{"formula": "Ag1 Se4 Y1 Zr1", "sg": "I-4m2, #119", "case": "temp. 300 K", "xc": "ML-r²SCAN+rVV10", "lattice thermal conductivity κl in the absence of isotopic disorder [W m-1 K-1]": 1.29}